Surrogate-model predictions for known or invented materials.

Crystal, Space group, Case, Method, Energy to exchange two nearby atoms [eV]
NiGeO3, #198, "Ge–Ni exchange defect, charge: 0", ML-r2SCAN, 2.47